Estimates, from a fitted model

Columns: ML-estimated dielectric constant; ML-estimated atomic volume [Å³]; ML-estimated formation enthalpy [eV per atom]; ML-estimated modulus of rigidity [GPa]
Pd0.2Mn0.8H4 [Fdd2] 10.3 8.4 0.05 19
Mg4NdB3O10 [Cm] 9.6 10.4 -3.10 62
CsAgP2O6 7.0 16.4 -2.18 15
NdTiPO6 18.3 12.3 -3.26 60
BaSe2O7 8.5 15.9 -1.44 16
BaGa2Sb3NO10 11.2 15.1 -1.85 34
Be0.24Mg0.76O [Fm-3m] 9.8 8.8 -3.10 130
V0.03Te0.97O2 22.0 14.8 -1.15 22
RbTa0.5Nb0.5O3 424 14.1 -2.83 72
Sr3LiTaO6 18.0 14.0 -3.11 56
Sr2SmTaO6 [C2/m] 27.8 14.5 -3.45 69
KFeSi3S8 8.1 23 -0.96 14
NaBi5GeO9 33.2 15.7 -1.42 29
CsRb2TiBr7 8.5 36 -1.77 5.9
Na3In3As4O16 9.0 12.9 -1.82 39
Ce0.91Nd0.09O1.975 23.5 13.4 -3.79 80
Ca3Al3NbTi2O14 33.1 11.9 -3.33 52
CdNiTe2WO9 17.4 13.2 -1.49 38
Al0.86In0.14N [P63mc] 9.9 11.1 -1.40 110
Ca3YGa6BrO13 13.0 14.0 -2.70 36
FeI2O6 10.7 14.5 -0.69 23
Fe3SiSe3O11 10.7 12.9 -1.51 35
PrTaO4 (praseodymium orthotantalate) 21.6 13.4 -3.52 71
SrCrAlO4 9.7 12.4 -3.05 70
La2S7Pb2 34.8 25 -1.33 27
PrCdS3 19.7 23 -1.55 26
Nb3I4.8F3.2 8.6 25 -1.55 16
AgTa0.17Nb0.83O3 198 12.2 -2.09 60
AsF3 (arsenic trifluoride) 8.4 16.5 -2.19 7.0
Ti0.95Ge0.05BrO 9.3 19.3 -2.41 23
NaAlCr2O8 7.3 13.1 -2.10 30
Eu2TeO6 14.0 13.1 -2.61 59